Formula; Symmetry; Case; Method; Migration barrier Em [eV]
ScTaO₄ (scandium tantalate); P2/c, No. 13; oxygen diffusion via vacancies, ion charge: -2, path: the easiest; ML-HSE06 on a learned potential's paths; 1.17
Ba₂Ga₃Si; Fmmm, No. 69; barium diffusion via vacancies, path: the easiest; ML-r²SCAN on a learned potential's paths; 1.31
Sr₂Mo₃; Immm, No. 71; molybdenum diffusion via vacancies, path: the easiest; ML-r²SCAN+rVV10 on a learned potential's paths; 1.30
Mg₅NiBi₄O₁₂; Cmm2, No. 35; oxygen diffusion via vacancies, ion charge: -2, path: the easiest; ML-r²SCAN on a learned potential's paths; 0.83
BeNb₂O₆; Pbcn, No. 60; beryllium diffusion via vacancies, ion charge: 2, path: the easiest; ML-HSE06 on a learned potential's paths; 1.75
La₄B₆O₁₅; C2/c, No. 15; oxygen diffusion via vacancies, ion charge: -2, path: the easiest; ML-r²SCAN on a learned potential's paths; 0.85
RbTl₂I₃; I4/mmm, No. 139; interstitial iodine (Iᵢ) diffusion, ion charge: -1, path: the easiest; ML-r²SCAN+rVV10 on a learned potential's paths; 0.23
Ba3Cr2O6; I4/mmm; Ba migration by the vacancy mechanism, charge: 2, path: the easiest; ML-r²SCAN on a learned potential's paths; 1.91
ZnAl₂S₄ (zinc thioaluminate); P2₁, No. 4; interstitial aluminum (Alᵢ) diffusion, ion charge: 2, path: the easiest; ML-r²SCAN+rVV10 on a learned potential's paths; 1.17
Al₃InO₆; P3̄m1, No. 164; indium diffusion via vacancies, ion charge: 3, path: the easiest; ML-HSE06 on a learned potential's paths; 1.90
Cu₃NbTeSe₃; R3m, No. 160; copper diffusion via vacancies, ion charge: 1, path: the easiest; ML-HSE06 on a learned potential's paths; 1.02
TiO₂ (titanium dioxide); Pca2₁, No. 29; oxygen diffusion via vacancies, ion charge: -2, path: the easiest; ML-r²SCAN on a learned potential's paths; 0.88
Na₂TeO₄ (sodium tellurate); I4/mmm, No. 139; sodium diffusion via vacancies, ion charge: 1, path: the easiest; ML-HSE06 on a learned potential's paths; 0.50
ScB₂ (scandium diboride); P6/mmm, No. 191; boron diffusion via vacancies, path: the easiest; ML-r²SCAN on a learned potential's paths; 2.28
RbHg5I11; C2/m; Rb migration by the interstitial mechanism, charge: 1, path: the easiest; ML-HSE06 on a learned potential's paths; 0.49
NpB₁₂ (neptunium dodecaboride); Fm3̄m, No. 225; boron diffusion via vacancies, path: the easiest; ML-r²SCAN on a learned potential's paths; 1.91
Zr₂MgMoO₆; P2₁/c, No. 14; magnesium diffusion via vacancies, ion charge: 2, path: the easiest; ML-r²SCAN on a learned potential's paths; 2.18
MgSe; P63mc; Mg migration by the interstitial mechanism, charge: 2, path: the easiest; ML-r²SCAN+rVV10 on a learned potential's paths; 0.73
MgSc₂O₄; Pnma, No. 62; oxygen diffusion via vacancies, ion charge: -2, path: the easiest; ML-HSE06 on a learned potential's paths; 0.49
Fe5Nb4O15; P-3c1; Fe migration by the vacancy mechanism, charge: 2, path: the easiest; ML-HSE06 on a learned potential's paths; 1.12
K₂Cr₂Ni₃SnO₉; P3̄, No. 147; tin diffusion via vacancies, ion charge: 2, path: the easiest; ML-HSE06 on a learned potential's paths; 2.10
Sr₄Zn₃CuO₈; P4̄2m, No. 111; interstitial strontium (Srᵢ) diffusion, path: the easiest; ML-r²SCAN on a learned potential's paths; 1.00
NdDy; R3m; Nd migration by the interstitial mechanism, path: the easiest; ML-r²SCAN on a learned potential's paths; 0.23
Tb₅O₄(SeO₃)₂I₃; C2/m, No. 12; interstitial iodine (Iᵢ) diffusion, ion charge: -1, path: the easiest; ML-r²SCAN on a learned potential's paths; 0.69